Q: What does ML-PBEsol give for MgRh2 in P6_3/mmc?
A: The modulus of rigidity is 61 GPa.

Task: estimate the ML-r2SCAN result for Sr2CaMn10Ni5C9 in P-6m2.
Answer: estimated bandgap 0.00 eV

Q: What does ML-r2SCAN+rVV10 with HSE06 band edges give for Au(111) on MgF2(100) (rutile structure)?
A: The Schottky barrier height for electrons is 3.25 eV.

Q: What does ML-r2SCAN+rVV10 give for the WTe2 (001)/RbHoSe2 (10-14) interface (remark: this method failed a lab check)?
A: The separation work is 0.30 J/m².